{"compound": "Ba3CaSe4O13", "space_group": "P21/m", "method": "ML-r2SCAN", "formation energy [eV per atom]": -1.97}